ML-r²SCAN+rVV10 predicts that a dilute Ni solute in P (R-3m) has a solution energy referenced to the solute's elemental chemical potential of 0.43 eV.
ML-r²SCAN+rVV10 gives Ca₃PbCl₈ (#139) an E_f of -2.48 eV atom⁻¹.
ML-HSE06 hybrid DFT predicts that antimony-site carbon in CuSbSe₂ (#156) (remark: further charges may be stable) has a trap level Et − Ev (0/-) of 0.03 eV.
ML-r²SCAN+rVV10 predicts that Bi(0001) on LiYF4(112) (scheelite structure) (remark: this method failed a lab check) has an interface separation energy of 0.20 J/m2.